Machine-learning estimates, not calculations

ML-predicted HSE06 hybrid DFT gives La on Al's site next to Sn on Al's site in alpha-Al2O3 (R-3c) an E<sub>b</sub> for La<sub>Al</sub><sup>0</sup> + Sn<sub>Al</sub><sup>1+</sup> -> (La<sub>Al</sub>-Sn<sub>Al</sub>)<sup>1+</sup> (isolated defects minus complex) of 0.23 eV. ML-predicted HSE06 hybrid DFT predicts that interstitial Mn next to interstitial Ni in wurtzite AlN (P63mc) has an E<sub>b</sub> for Mn<sub>i</sub><sup>1+</sup> + Ni<sub>i</sub><sup>0</sup> -> (Mn<sub>i</sub>-Ni<sub>i</sub>)<sup>1+</sup> (isolated defects minus complex) of 0.67 eV. ML-estimated HSE06 hybrid DFT predicts that a nearest-neighbor Se<sub>As</sub>–Cr<sub>i</sub> pair in GaAs has an E<sub>b</sub> for neutral pair from neutral constituents (isolated defects minus complex) of 0.22 eV. surrogate HSE06 hybrid DFT predicts that a nearest-neighbor Li<sub>Ti</sub>–H<sub>i</sub> pair in rutile (TiO<sub>2</sub>) has an E<sub>b</sub> for Li<sub>Ti</sub><sup>1-</sup> + H<sub>i</sub><sup>1+</sup> -> (Li<sub>Ti</sub>-H<sub>i</sub>)<sup>0</sup> (isolated defects minus complex) of 0.35 eV. surrogate HSE06 hybrid DFT predicts that C on Ga's site next to Cu on Ga's site in wurtzite GaN (P63mc) has an E<sub>b</sub> for C<sub>Ga</sub><sup>1+</sup> + Cu<sub>Ga</sub><sup>1-</sup> -> (C<sub>Ga</sub>-Cu<sub>Ga</sub>)<sup>0</sup> (isolated defects minus complex) of 1.11 eV. ML-HSE06 hybrid DFT predicts that a nearest-neighbor Cu<sub>Hf</sub>–H<sub>i</sub> pair in polar orthorhombic HfO<sub>2</sub> (Pca2<sub>1</sub>) has an E<sub>b</sub> for Cu<sub>Hf</sub><sup>0</sup> + H<sub>i</sub><sup>1+</sup> -> (Cu<sub>Hf</sub>-H<sub>i</sub>)<sup>1+</sup> (isolated defects minus complex) of 0.75 eV. surrogate HSE06 hybrid DFT gives Ca on Zr's site next to Ga on Hf's site in HfZrO4 (Pc) (an ordered alloy) an E<sub>b</sub> for Ca<sub>Zr</sub><sup>0</sup> + Ga<sub>Hf</sub><sup>1-</sup> -> (Ca<sub>Zr</sub>-Ga<sub>Hf</sub>)<sup>1-</sup> (isolated defects minus complex) of 0.85 eV. ML-predicted HSE06 hybrid DFT gives a nearest-neighbor Re<sub>Ga</sub>–Zn<sub>Ga</sub> pair in β-Ga<sub>2</sub>O<sub>3</sub> (C2/m) an E<sub>b</sub> for Re<sub>Ga</sub><sup>3+</sup> + Zn<sub>Ga</sub><sup>1-</sup> -> (Re<sub>Ga</sub>-Zn<sub>Ga</sub>)<sup>2+</sup> (isolated defects minus complex) of 1.26 eV. ML-HSE06 hybrid DFT predicts that a nearest-neighbor Ga<sub>F</sub>–Li<sub>Ca</sub> pair in fluorite CaF<sub>2</sub> has an E<sub>b</sub> for Ga<sub>F</sub><sup>1-</sup> + Li<sub>Ca</sub><sup>1-</sup> -> (Ga<sub>F</sub>-Li<sub>Ca</sub>)<sup>2-</sup> (isolated defects minus complex) of 0.26 eV. estimated HSE06 hybrid DFT predicts that a nearest-neighbor Cl<sub>Si</sub>–F<sub>i</sub> pair in 4H-SiC has an E<sub>b</sub> for neutral pair from neutral constituents (isolated defects minus complex) of 3.83 eV. ML-predicted HSE06 hybrid DFT gives interstitial C next to interstitial Mn in diamond cubic Si (Fd-3m) an E<sub>b</sub> for C<sub>i</sub><sup>0</sup> + Mn<sub>i</sub><sup>0</sup> -> (C<sub>i</sub>-Mn<sub>i</sub>)<sup>0</sup> (isolated defects minus complex) of 2.25 eV. ML-estimated HSE06 hybrid DFT predicts that Cl on As's site next to S on As's site in zinc-blende AlAs (F-43m) has an E<sub>b</sub> for E<sub>F</sub> at the CBM (isolated defects minus complex) of 0.47 eV. surrogate HSE06 hybrid DFT gives a nearest-neighbor C<sub>Si</sub>–Ga<sub>Si</sub> pair in zinc-blende Si<sub>0.5</sub>Ge<sub>0.5</sub> (F-43m) (atomically ordered alloy) an E<sub>b</sub> for neutral pair from neutral constituents (isolated defects minus complex) of 0.09 eV. ML-predicted HSE06 hybrid DFT gives Ag on Be's site next to Cl on O's site in wurtzite BeO (P63mc) an E<sub>b</sub> for neutral pair from neutral constituents (isolated defects minus complex) of 7.83 eV. ML-HSE06 hybrid DFT gives a nearest-neighbor Mg<sub>Y</sub>–C<sub>i</sub> pair in C-type Y<sub>2</sub>O<sub>3</sub> an E<sub>b</sub> for neutral pair from neutral constituents (isolated defects minus complex) of 3.1 eV. surrogate HSE06 hybrid DFT gives a nearest-neighbor Ca<sub>Sn</sub>–Te<sub>O</sub> pair in rutile SnO<sub>2</sub> an E<sub>b</sub> for Ca<sub>Sn</sub><sup>0</sup> + Te<sub>O</sub><sup>2+</sup> -> (Ca<sub>Sn</sub>-Te<sub>O</sub>)<sup>2+</sup> (isolated defects minus complex) of 3.96 eV. ML-HSE06 hybrid DFT predicts that Te on O's site next to interstitial F in alpha-SnO (P4/nmm) has an E<sub>b</sub> for neutral pair from neutral constituents (isolated defects minus complex) of 0.37 eV. surrogate HSE06 hybrid DFT predicts that S on O's site next to Zn on Si's site in HfSiO4 (I41/amd) has an E<sub>b</sub> for S<sub>O</sub><sup>2+</sup> + Zn<sub>Si</sub><sup>2-</sup> -> (S<sub>O</sub>-Zn<sub>Si</sub>)<sup>0</sup> (isolated defects minus complex) of 3.15 eV. ML-HSE06 hybrid DFT predicts that a nearest-neighbor Be<sub>Sc</sub>–S<sub>O</sub> pair in cubic Sc<sub>2</sub>O<sub>3</sub> (Ia-3) has an E<sub>b</sub> for Be<sub>Sc</sub><sup>1+</sup> + S<sub>O</sub><sup>4+</sup> -> (Be<sub>Sc</sub>-S<sub>O</sub>)<sup>5+</sup> (isolated defects minus complex) of 3.11 eV. ML-predicted HSE06 hybrid DFT gives Sb on Zr's site next to interstitial N in monoclinic ZrO2 (P21/c) an E<sub>b</sub> for Sb<sub>Zr</sub><sup>1-</sup> + N<sub>i</sub><sup>2-</sup> -> (Sb<sub>Zr</sub>-N<sub>i</sub>)<sup>3-</sup> (isolated defects minus complex) of -0.07 eV. ML-predicted HSE06 hybrid DFT gives a nearest-neighbor Se<sub>O</sub>–W<sub>In</sub> pair in ZnGaInO<sub>4</sub> (P2/m) (atomically ordered alloy) an E<sub>b</sub> for Se<sub>O</sub><sup>0</sup> + W<sub>In</sub><sup>2+</sup> -> (Se<sub>O</sub>-W<sub>In</sub>)<sup>2+</sup> (isolated defects minus complex) of 0.13 eV. ML-estimated HSE06 hybrid DFT predicts that Cl on O's site next to Hf on In's site in bixbyite In2O3 (Ia-3) has an E<sub>b</sub> for neutral pair from neutral constituents (isolated defects minus complex) of -0.63 eV. ML-predicted HSE06 hybrid DFT gives a nearest-neighbor Ag<sub>Ga</sub>–Ga<sub>Sb</sub> pair in GaSb an E<sub>b</sub> for neutral pair from neutral constituents (isolated defects minus complex) of 0.8 eV. ML-estimated HSE06 hybrid DFT gives Sc on B's site next to interstitial Co in cubic BAs (F-43m) an E<sub>b</sub> for neutral pair from neutral constituents (isolated defects minus complex) of 0.31 eV.